Estimates for ideal, clean interfaces

ML-r²SCAN+rVV10 predicts that tetragonal TaMoN(001) on top of fcc Al(110) has a work of separation of 1.35 J/m². ML-r²SCAN+rVV10 predicts that chalcopyrite MgGeP2(001) on top of tetragonal Si3Ge(210) [diamond structure (310)] has a work of separation of 1.96 J/m². ML-r²SCAN+rVV10 gives P213 CoSi(111) on I4/mcm CoSn2(100) a work of separation of 2.51 J/m². ML-r²SCAN+rVV10 predicts that Pm-3m TiTc(111) on Pm-3n Nb3Pt(100) has a work of separation of 5.22 J/m². ML-r²SCAN+rVV10 gives hexagonal Co(0001) on top of tetragonal TiAl(110) a work of separation of 4.08 J/m². ML-r²SCAN+rVV10 predicts that cubic Pd3Sn(110) on top of anti-ThCr2Si2-type Gd2BiO2(001) has a work of separation of 3.17 J/m². ML-r²SCAN+rVV10 gives Y(0001) on TiN(001) (rock salt structure) (remark: this method has passed no lab check, and failed one on pairs that react) a work of separation of 2.22 J/m². ML-r²SCAN+rVV10 gives tetragonal TiAl(101) on top of cubic SrTe(100) (remark: this method failed a lab check: work of separation) a work of separation of 1.09 J/m². ML-r²SCAN+rVV10 predicts that cubic Cu3Au(100) on top of fcc Pb(100) has a work of separation of 1.92 J/m². ML-r²SCAN+rVV10 gives fcc Ag(100) on top of hexagonal InGaO3(11-20) (remark: this method failed a lab check: work of separation) a work of separation of 1.26 J/m². ML-r²SCAN+rVV10 gives cubic ScAl3(110) on top of hexagonal PtSn(10-11) a work of separation of 3.01 J/m². ML-r²SCAN+rVV10 predicts that tetragonal PdHg(110) on top of orthorhombic CsPbBr3(010) (remark: this method failed a lab check: work of separation) has a work of separation of 0.62 J/m². ML-r²SCAN+rVV10 gives P63/mmc V2AlC(0001) on P-3m1 HfSe2(0001) (remark: this method failed a lab check: work of separation) a work of separation of 1.68 J/m². ML-r²SCAN+rVV10 gives orthorhombic Ir2Si(001) on top of tetragonal Ir3Si(101) a work of separation of 4.19 J/m². ML-r²SCAN+rVV10 predicts that SnSe(100) (Pnma) on top of tetragonal BaS3(100) has a work of separation of 0.39 J/m². ML-r²SCAN+rVV10 predicts that cubic Ir(111) on top of hexagonal BeO(11-20) (remark: this method failed a lab check: work of separation) has a work of separation of 0.86 J/m². ML-r²SCAN+rVV10 gives hexagonal NbAu2(11-20) on top of γ′-Cu3Al(021) a work of separation of 3.36 J/m². ML-r²SCAN+rVV10 gives R-3m RbHoS2(10-14) on I-42m Cu2CdGeTe4(110) a work of separation of 0.51 J/m². ML-r²SCAN+rVV10 predicts that tetragonal Ta2B(101) on top of trigonal Ti2O(10-10) has a work of separation of 4.77 J/m². ML-r²SCAN+rVV10 predicts that TiSi2(001) (Fddd) on top of rhombohedral MgB9N(0001) (remark: this method failed a lab check: work of separation) has a work of separation of 2.98 J/m². ML-r²SCAN+rVV10 predicts that P63mc MgTe(10-10) on R-3m KHoS2(10-14) has a work of separation of 0.56 J/m². ML-r²SCAN+rVV10 gives A15 Nb3Te(110) on top of rhombohedral LaAlO3(10-14) (remark: this method failed a lab check: work of separation) a work of separation of 2.29 J/m². ML-r²SCAN+rVV10 gives Pnma TiB(001) on F-43m ZnTe(110) (remark: this method failed a lab check: work of separation) a work of separation of 2.06 J/m². ML-r²SCAN+rVV10 predicts that hexagonal Ta5N6(0001) on top of cubic Cu3Au(100) has a work of separation of 2.63 J/m². ML-r²SCAN+rVV10 gives CsCl-type NdHg(110) on top of cubic RhSi(110) a work of separation of 2.52 J/m². ML-r²SCAN+rVV10 gives Pm-3m MgPd(110) on Pcca BiGaO3(001) (remark: this method failed a lab check: work of separation) a work of separation of 1.35 J/m². ML-r²SCAN+rVV10 gives P63/mmc Ti2GaN(10-11) on Pm-3n Cr3Si(100) a work of separation of 3.32 J/m². ML-r²SCAN+rVV10 gives orthorhombic PtGe2(110) on top of fcc Cu(110) a work of separation of 2.5 J/m². ML-r²SCAN+rVV10 predicts that fluorite-type NiSi2(110) on top of tetragonal LuPO4(100) (remark: this method failed a lab check: work of separation) has a work of separation of 0.4 J/m². ML-r²SCAN+rVV10 predicts that Pm-3n Mo3Si(110) on P2/c ZnWO4(010) (remark: this method failed a lab check: work of separation) has a work of separation of 1.72 J/m². ML-r²SCAN+rVV10 predicts that trigonal ZrTe2(0001) on top of cubic V3Sb(111) has a work of separation of 1.99 J/m². ML-r²SCAN+rVV10 gives tetragonal WB(001) on top of cubic NaCl(100) (remark: this method failed a lab check: work of separation) a work of separation of 0.37 J/m².